Output of a DFT surrogate for possibly hypothetical materials (not calculations).

Ca3MgZrN4 (Cmc2_1) by ML-r2SCAN => average linear thermal expansion coefficient at room temperature 9.0 ×10⁻⁶ K⁻¹
melt-quenched amorphous Si0.59Hf0.41O1.22N0.52 by ML-r2SCAN+rVV10 (remark: a learned potential made the glass) => E-modulus 126 GPa
Ti3MgN4 (P2_1), (101) surface plane by an ML model of the study of adsorption in HSE06+D4 (starting from r2SCAN's structures) => energy of adsorption of hydrogen from D4-corrected HSE06 -0.06 eV
SrC2 (Immm), (121) surface plane, from the bulk band edges by ML-r2SCAN => VBM depth below vacuum 5.08 eV
In2GaAlTe4 (I-42m) by ML-r2SCAN+rVV10 => G 16.1 GPa
SrMg6In4 (P-6m2) by ML-r2SCAN => enthalpy of formation -0.23 eV/atom
Ru2Si on a zinc telluride (001) substrate by ML-r2SCAN => γ_int 1.36 J/m^2
RuZn6 (Cmcm), (111) surface plane by ML-r2SCAN => work function φ 4.23 eV
Mg6Cd2SeS7 (P-1), Cd on Se's site by ML-HSE06 (remark: further charges may be stable) => (1+/0) thermodynamic transition level above the valence band edge 2.34 eV
Sr2ScO3Br (P4/nmm), (100) surface plane, from the bulk band edges by ML-HSE06 => VBM depth below vacuum 5.39 eV
tetragonal spinel Mn2TiO4, titanium antisite on the manganese site (Ti_Mn), in the growth that favours it most by ML-r2SCAN with HSE06 band edges (remark: further charges may be stable) => formation energy with the Fermi level at midgap -0.30 eV
RbHo2InO5 (P-1) by ML-HSE06 => optical dielectric constant 3.44
Y3P4Ga7 (C2/m), (51-2) surface plane by an ML model of the study of adsorption in HSE06 (starting from r2SCAN's structures) => C adsorption energy (HSE06) 3.29 eV
Fm-3m Cu(111) on Pnma BiCuS2(100) by ML-r2SCAN+rVV10 with HSE06 band edges (remark: this method failed a lab check) => electron barrier height 0.31 eV
Mg2ZnV2O8 (Cmce) by ML-r2SCAN => G 64 GPa
Zr3GeO8 (P2), neutral oxygen vacancy (V_O), O-rich by ML-r2SCAN => formation energy E_f 4.62 eV